Approximate values from a learned model for possibly hypothetical materials (not first-principles results):

Crystal & Space group & Theory & Result \\
\hline
cubic Tl$_{4}$Pu$_{3}$ZrS$_{8}$ & Fm-3m, cubic & ML-r²SCAN+rVV10 & predicted band gap 0.00 eV \\
Zr3Zn9Au2 & P-3m1 & ML-r2SCAN meta-GGA & plasma frequency 3.21 eV \\